Learned estimates of DFT results:

ZnGd₃InGa₄TiO₁₅ [C2] by ML-r2SCAN -> static ε_r 21.5